# Approximate values from a learned model for known or invented materials (not calculations)

Formula  Functional  Remark  Electron barrier [eV]
Fe on an AlP (001) substrate  ML-r2SCAN with HSE06 band edges  this method failed a lab check  0.68